Please note that all values here are machine-learned estimates of the indicated method's results, not actual calculations or measurements. Some random noise has been added.

For one Ag atom in an interstitial position located at the Si(001)/amorphous Sc0.9Hf0.1O1.55 boundary (remark: an idealized interface; a learned potential made the glass), the energy of segregation (dopant at the optimal interface site minus dopant in the semiconductor) at the ML-estimated r2SCAN level of theory is -1.1 eV.
If you need the film-substrate work of separation (including relaxation, with the impurity remaining on the surface where it is more stable) for the Ag(111)/Ta-ended TaN(10-12) (tungsten carbide structure) boundary decorated with 1.2e15 atoms/cm² of O (remark: not checked against measurements), ML-estimated r2SCAN gives about 0.2 J/m².
In the ML-estimated r2SCAN description of the Cr(110)/orthorhombic perovskite-type LaScO3(100) stack with F at a dose of 1.2e15 cm^-2 between the layers (remark: not checked against measurements), the work of adhesion (energy per area to part the interface into relaxed surfaces, leaving the impurity where the energy is lower) is 0.9 J/m².
The short answer is that the ML-estimated r2SCAN interfacial segregation energy (energy at the preferred interface site, taking the semiconductor interior as zero) for one Zn atom in place of a host Ge atom at the interface that Ge(001) forms with Ti5Si3 (remark: an idealized interface) is -1.0 eV.
If ML-estimated HSE06 is used for zinc-blende InP containing Ag substituting for In and one Cl atom in place of a host P atom as nearest neighbours, the resulting neutral-state binding energy is about 2.3 eV.
For one Cr atom in an interstitial position immediately neighbouring Ge at a site normally held by Al in α-Al2O3, the ML-estimated HSE06 pair binding strength (energy by which the neutral pair lies below its separate neutral constituents) is 1.06 eV.
ML-estimated r2SCAN | interstitial N at the junction of PtSn and Si(111) (remark: an idealized interface) | solute segregation energy (energy with the dopant at its preferred interface site less that with it in the semiconductor) | -1.1 eV
System: a film of Ir(111) on ZrO2(111) (baddeleyite structure) with 3.0e14 atoms/cm² of Si at the interface (remark: this method failed a lab check: a work of adhesion's change between two substrates); functional: ML-estimated r2SCAN+rVV10; interfacial work of separation (both surfaces relaxed, impurity retained by the one that binds it more strongly): 1.02 J/m².
We consider an interstitial Pd atom and substitutional Li on the Si site side by side in 3C-SiC, for which the ML-estimated HSE06 neutral-state binding energy is about 6.5 eV.
Here the total binding energy (fully separated minus clustered, neutral charge states throughout) for a cluster of two C and one Bi substituted next to a vacancy in Si (Fd-3m) is given by ML-estimated HSE06 as 3.6 eV.
ML-estimated r2SCAN segregation energy per atom (most stable interface position minus a position inside the semiconductor) for the N_i defect where Zn meets Si(111) (remark: an idealized interface): -0.85 eV.
